Surrogate-model predictions

- cubic Au(111)/orthorhombic Ti9Se2(010) interface: estimated r2SCAN+rVV10 work of separation (WoS) 2.31 J m-2
- F-43m GaP(110) on R-3m SrCN2(01-12): estimated r2SCAN+rVV10 work of separation (WoS) 1.05 J m-2
- trigonal CaMg2As2(0001)/orthorhombic Ag2BaSnSe4(010) interface: estimated r2SCAN+rVV10 work of separation (WoS) 0.52 J m-2
- tetragonal TiSb2(101)/hexagonal Ti2InN(0001) interface: estimated r2SCAN+rVV10 work of separation (WoS) 3.52 J m-2
- tetragonal Ta2Ni(101)/tetragonal NbIr(110) interface: estimated r2SCAN+rVV10 work of separation (WoS) 5.29 J m-2
- I41/amd Sn(101) on Pm-3m Ni3Si(100): estimated r2SCAN+rVV10 work of separation (WoS) 3.53 J m-2
- Pmmn CuTe(001) on P6422 TaSi2(0001): estimated r2SCAN+rVV10 work of separation (WoS) 1.25 J m-2
- I4/mcm Hf2Si(001) on I4/mmm Mn2Au(103): estimated r2SCAN+rVV10 work of separation (WoS) 3.31 J m-2